Learned estimates of DFT results (not simulated directly):

Ca4Zr4N7 [R3m], neutral missing nitrogen atom, N-rich growth conditions by ML-r2SCAN meta-GGA -> E_form 3.84 eV
Ba2Bi [I4/mmm] by ML-PBEsol with spin–orbit coupling -> room-temperature resistivity 142 μΩ cm